Estimates, from a fitted model

For each compound: ML-estimated Debye temperature [kelvin]; ML-estimated Young's modulus [GPa]; ML-estimated enthalpy of formation ΔH_f [eV atom⁻¹]
NbSO = 350 120 -2.0
CoSb2.88Ga0.12 = 300 140 -0.16
Ca2PtSi3 = 370 130 -0.73
Cs$_2$BS$_2$N$_3$ = 160 17 -0.61
NdGaGe = 350 120 -0.78
CePtAs = 230 110 -1.3
Pr2Rh3Cu9As7 = 280 120 -0.50
P1.6Ir0.4 = 480 270 -0.64
monoclinic BaAu$_2$P$_3$ (P2$_1$/c) = 210 66 -0.59
V$_{0.9}$Co$_{0.1}$As = 420 200 -0.52
BaRu$_2$Bi$_2$ = 170 72 -0.22
TbSnSr$_2$ = 200 48 -0.55
SrMn$_2$CrP$_3$ = 350 110 -0.76
tetragonal LaKOTe (P4/nmm) = 200 50 -2.4
FBr = 140 15 -0.58
SnS$_{1.21}$Se$_{0.79}$ = 200 50 -0.49
InSi = 260 74 0.08
PdBi$_3$ = 130 43 -0.17
NaAl$_{0.99}$Ga$_{0.01}$Si = 380 55 -0.19
Pr4Re2Pt4O21 = 340 140 -2.0
Cu$_5$Rh$_3$ = 360 180 0.02
Pd$_{0.49}$Se$_{1.51}$V$_{1.13}$ = 250 80 -0.78
Li$_{0.88}$Nb$_3$O$_{1.24}$N$_{2.76}$ = 450 300 -1.6
trigonal HfCaSb$_2$ (P$\bar{3}$m1) = 240 80 -0.9
Mo$_{0.99}$Re$_{0.01}$Si$_2$ = 750 410 -0.46
Eu3Bi8 = 130 42 -0.60
LaCoSb = 250 90 -0.76
Re$_3$Ge$_{6.78}$Ga$_{0.22}$ = 430 260 -0.05
Na$_2$Ti$_2$Ga$_2$O = 340 100 -1.0
La$_2$Ir$_2$O$_7$ = 390 180 -2.3
Ti2MnCoO6 = 540 180 -2.7
TaO$_4$ = 290 100 -2.0